ML estimates for materials that may not exist

ML-r2SCAN+rVV10 shifted to the HSE06 gap gives LiH2SeCl [#51] a refractive index at 589 nm of 1.86.

ML-r2SCAN shifted to the HSE06 gap predicts that Cd3ZnV2Y2N8 [#31] has a refractive index at 589 nm of 2.76.

ML-r2SCAN+U shifted to the HSE06 gap predicts that Fe5SiO8 [#14] has a refractive index at 589 nm of 2.19.

ML-r2SCAN shifted to the HSE06 gap + SOC gives CsCdAuS2 [Cmme] a refractive index at 589 nm of 2.42.

ML-r2SCAN shifted to the HSE06 gap gives InF3 (indium fluoride) [#63] a refractive index at 589 nm of 1.43.

ML-r2SCAN shifted to the HSE06 gap gives NpNa7O6 [#146] a refractive index at 589 nm of 1.76.

ML-r2SCAN+rVV10 shifted to the HSE06 gap predicts that Sr4Se3Te [P2/c] has a refractive index at 589 nm of 2.35.

ML-r2SCAN+rVV10 shifted to the HSE06 gap gives SbHS2 [#33] a refractive index at 589 nm of 2.95.